Estimated by a model fitted to DFT

Fm-3m TaN(100) on P63/mmc MnAs(10-11) was studied in ML-r²SCAN+rVV10, where its work of interfacial separation equals 1.82 J m-2.
the Pt(111)/Co₂MnSn(110) interface was studied in ML-r²SCAN+rVV10, where its work of interfacial separation equals 4.24 J m-2.
the LaRh₂(100)/YIr₂(110) interface was studied in ML-r²SCAN+rVV10, where its work of interfacial separation equals 3.58 J m-2.
the interface between Fe(110) and B-terminated YB₂(0001) was studied in ML-r²SCAN+rVV10 (remark: this method has passed no lab check, and failed one on pairs that react), where its work of separation (WoS) equals 5.71 J m-2.